However they are worded, all statements below give machine-learned estimates of the named method's results, not calculations or measurements. Some random noise has been added.

Surrogate hybrid DFT (HSE06) | the oxygen-chromium pair (O_i–Cr_Cd) in cadmium telluride (CdTe) | binding energy for neutral defects (isolated defects minus complex) | 2.95 eV
Next is C on W's site next to Pd on W's site in 2H-WS2 (P63/mmc), where surrogate hybrid DFT (HSE06) puts the complex binding energy (neutral pair from neutral constituents, isolated defects minus complex) at 1.3 eV.
For reference, the surrogate hybrid DFT (HSE06) binding energy of the complex (neutral defects, isolated defects minus complex) for Cu at an interstitial site neighboring Mo at an interstitial site (Cu_i–Mo_i) in cubic indium sesquioxide is -0.1 eV.
For Re on Sn's site next to interstitial O in rutile SnO2 (P42/mnm), the binding energy of the complex (neutral defects, positive if bound) at the surrogate hybrid DFT (HSE06) level of theory is 1.5 eV.
As for the vacancy–N complex (V_Si–Nᵢ) in zircon (ZrSiO₄), the association energy (neutral pair from neutral constituents, energy released on pairing) with surrogate hybrid DFT (HSE06) comes out at 8.6 eV.
Entry for the Na–Co complex (Naᵢ–Co_{Ga}) in CuAu-type In₀.₅Ga₀.₅As (ordered alloy structure): surrogate hybrid DFT (HSE06) Eb (energy released on pairing) for neutral pair from neutral constituents = 0.3 eV.
Our surrogate hybrid DFT (HSE06) estimate of the binding energy of the complex (energy cost of separating the pair) for neutral pair from neutral constituents for the (C(O) + Ag(i)) complex in θ-aluminum(III) oxide is about 3.3 eV.
The surrogate hybrid DFT (HSE06) value of the E_bind (> 0 is attractive) for neutral defects for a defect pair of a S dopant on a Te site and a Se dopant on a Te site in cubic CdTe is 0.0 eV.
Within the surrogate hybrid DFT (HSE06) approximation, the association energy (neutral defects, positive if bound) for the complex formed by a palladium-on-indium substitution and a zinc-on-indium substitution in bixbyite diindium trioxide takes the value 1.04 eV.
